Estimated by a model fitted to DFT

| Crystal | Case | Theory | Migration barrier [eV] |
|---|---|---|---|
| La2O3 | I interstitial in the -1 charge state, hexagonal | ML-predicted r2SCAN | 0.92 |